# A fitted model's guesses for known or invented materials

Task: estimate the ML model of a dielectric-dependent hybrid + spin-orbit coupling result for SrHfO3/CaTiO3 on NdGaO3(001) (remark: this method failed a lab check).
Answer: valence band step from the second layer to the first layer -0.43 eV

Task: estimate the ML model of a dielectric-dependent hybrid + spin-orbit coupling result for the K<sub>0.5</sub>Ag<sub>0.5</sub>Ta<sub>0.5</sub>Nb<sub>0.5</sub>O<sub>3</sub>/BiGaO<sub>3</sub> heterojunction on KTaSe<sub>3</sub>(001) (remark: this method failed a lab check).
Answer: valence band step from the second layer to the first layer -0.56 eV

Q: What does an ML model of a dielectric-dependent hybrid + spin-orbit coupling give for β-Ga2O3/β-Al1.5Ga0.5O3 on β-Al0.75In0.25GaO3(−201) (remark: this method failed a lab check)?
A: The valence band step from the second layer to the first layer is 0.37 eV.

Q: What does an ML model of a dielectric-dependent hybrid + spin-orbit coupling give for the junction between NaTaO3 and BiAl0.25Sc0.75O3, coherently strained to (001)-oriented LSAT (remark: this method failed a lab check)?
A: The valence band step from the second layer to the first layer is -1.30 eV.

Task: estimate the ML model of a dielectric-dependent hybrid + spin-orbit coupling result for the K<sub>0.5</sub>Na<sub>0.5</sub>SbO<sub>3</sub>/LaGa<sub>0.25</sub>Sc<sub>0.75</sub>O<sub>3</sub> heterojunction on Ca<sub>0.5</sub>Pb<sub>0.5</sub>SnO<sub>3</sub>(001) (remark: this method failed a lab check).
Answer: valence band step from the second layer to the first layer -0.53 eV

Q: What does an ML model of a dielectric-dependent hybrid + spin-orbit coupling give for the La<sub>0.5</sub>Bi<sub>0.5</sub>Ga<sub>0.5</sub>In<sub>0.5</sub>O<sub>3</sub>/AgTa<sub>0.25</sub>Nb<sub>0.75</sub>O<sub>3</sub> heterojunction on Ba<sub>0.5</sub>Pb<sub>0.5</sub>TiO<sub>3</sub>(001) (remark: this method failed a lab check)?
A: The valence band step from the second layer to the first layer is -0.05 eV.

Q: What does an ML model of a dielectric-dependent hybrid + spin-orbit coupling give for KTaO3/KNb0.25Sb0.75O3 on Ba0.5Ca0.5SnO3(001) (remark: this method failed a lab check)?
A: The valence band step from the second layer to the first layer is 0.18 eV.

Task: estimate the ML model of a dielectric-dependent hybrid + spin-orbit coupling result for the LaAl<sub>0.75</sub>Sc<sub>0.25</sub>O<sub>3</sub>/Ba<sub>0.5</sub>Sr<sub>0.5</sub>Zr<sub>0.75</sub>Sn<sub>0.25</sub>O<sub>3</sub> heterojunction on Sr<sub>0.5</sub>Pb<sub>0.5</sub>Zr<sub>0.5</sub>Hf<sub>0.5</sub>O<sub>3</sub>(001) (remark: this method failed a lab check).
Answer: valence band step from the second layer to the first layer 0.59 eV